At the ML-r²SCAN+rVV10 level, the IrSi(011)–Ir(111) interface shows an interlayer distance at the interface of 1.87 angstrom.